amorphous Ge29Sb7Se64 | ML-DFT-r2SCAN (remark: a learned potential made the glass) | ε(0) 11
Pt (111)/aluminium diboride-structured MgB2 (10−11) interface | ML-r²SCAN+rVV10 (remark: this method failed a lab check) | reversible work per unit area to separate the interface into two free surfaces 4.1 J/m²
monoclinic Pt2SSeSn2 (space group #4), substitutional Ru on the Pt site (Ru_Pt) | an ML model of the study of a defect (r²SCAN+rVV10, against HSE06's band edges) (remark: further charges may be stable) | E_form (mid-gap Fermi level, growth conditions favoring the defect) 1.3 eV
rhombohedral CdIn4MgS8 (space group #160) | ML-DFT-r2SCAN | E_form -0.9 eV atom⁻¹
monoclinic C9Ca6Ga4Se2 (space group #8), Ga diffusion via vacancies, ion charge: 3, path: the easiest | ML-HSE06 on a learned potential's paths | diffusion barrier 1.1 eV
rhombohedral ErO6RhSr3 (space group #167) | ML-DFT-HSE06 (remark: 4f levels left out) | predicted band-gap energy 4.1 eV
monoclinic dialuminum trisulfide (space group #9), substitutional N on the S site (N_S) | ML-DFT-HSE06 (remark: further charges may be stable) | E(0/-) - E_VBM 0.7 eV
(01-12)-oriented trigonal Bi4In2Te9 surface (space group #165), from the bulk band edges | ML-DFT-HSE06 | IP 5.0 eV
monoclinic F5SnTl (space group #14) | ML-r²SCAN+rVV10 | E_form -2.6 eV atom⁻¹
ZrAgRu2Au7 (space group P321) | ML-DFT-r2SCAN | E_form -0.1 eV atom⁻¹
Pm-3m ThTe(111) on R-3c Al2O3(0001) | ML-r²SCAN+rVV10 (remark: this method failed a lab check) | work per unit area to separate the interface into two free surfaces 2.0 J/m²
BiCoMn2O6 (space group Pc), (010) surface, from the bulk band edges | ML-DFT-HSE06 | IP 6.0 eV
triclinic Cl7HfInPb (space group #2) | ML-r²SCAN+rVV10 | effective hole mass 2.1 m₀
largely disordered La3Mo gate on SiO2 | ML-DFT-r2SCAN (remark: a learned potential made the glass; this method failed a lab check) | gate electrode EWF 3.0 eV
Ca2ScAlS5 (space group Cmc21) | ML-DFT-r2SCAN | ε(0) 15
Tl (10-10)/ML HfSe2 junction | ML-r²SCAN+rVV10 with HSE06 band edges (remark: this method failed a lab check) | n-type barrier height 0.2 eV
monolayer SnO on TaS2 | ML-r²SCAN+rVV10 | work of separation without relaxation 0.3 J/m²
amorphous La61As39 oxynitride with 24% N | ML-DFT-HSE06 (remark: a learned potential made the glass) | predicted band gap (tail states included) 3.8 eV
amorphous Te-As-Sb-Ta (23 at.% As, 19 at.% Sb and 17 at.% Ta, balance Te) | ML-r²SCAN with HSE06's shift (remark: a learned potential made the glass; this method failed a lab check) | predicted optical band gap Eg from the Tauc plot 0.9 eV
Ti2CCl2/ML h-BN junction | ML-r²SCAN+rVV10 | work of separation without relaxation 0.3 J/m²
monoclinic Al2AmBr8 (space group #13) | ML-r²SCAN+rVV10 | electron effective mass 0.4 m₀
rhombohedral La2Ni9Y (space group #160) | ML-DFT-r2SCAN | rigidity modulus 47 GPa
trigonal Ag2AlInO4 (space group #164) | ML-DFT-r2SCAN | isotopically pure average lattice thermal conductivity at 300 K (r2SCAN, BTE) 15 W m⁻¹ K⁻¹
rhombohedral In6WO12 (12-3-1)/hexagonal ZnO (0001)A stack, coincidence cell 2 | ML-r²SCAN+rVV10 (remark: this method failed a lab check) | work per unit area to separate the interface into two free surfaces 2.0 J/m²
tetragonal MnIr (112)/tetragonal WSi2 (001) stack | ML-r²SCAN+rVV10 (remark: this method failed a lab check) | work per unit area to separate the interface into two free surfaces 4.6 J/m²
(001)-oriented monoclinic Bi2OTa3 surface (space group #12) | ML-DFT-r2SCAN | E_vac − EF 4.0 eV
amorphous Si78La14Ni8 oxynitride with 16% N | ML-r²SCAN with HSE06's shift (remark: a learned potential made the glass; this method failed a lab check) | predicted optical band gap Eg from the Tauc plot 5.3 eV
triclinic Mg2MoO6Tl (space group #1) | ML-DFT-HSE06 | ion-clamped dielectric constant 5.0
orthorhombic Ag2Sn3Sr3 (space group #63) | ML-DFT-r2SCAN | electrical resistivity at 300 K 49 μΩ-cm
cubic Cu3TaSe4 (110) covered by rhombohedral NdAlO3 (11-20) | ML-r²SCAN+rVV10 with HSE06 band edges (remark: 4f levels left out) | valence band offset (NdAlO3 relative to Cu3TaSe4) -2.5 eV
rhombohedral scandium (space group #166), dilute limit of Ag doping | ML-r²SCAN+rVV10 | solution energy relative to the elemental solute 0.0 eV
tetragonal Bi2BrO4Sm (space group #123) | ML-DFT-HSE06 (remark: 4f levels left out) | predicted band-gap energy 2.3 eV